Estimates, from a fitted model

Hint: BiLiSe₂ has an ML-estimated thermal conductivity k of 0.70 W/(m K).
Regarding C₂NiO₄, its ML-estimated room-temperature thermal conductivity is 3.63 W/(m K).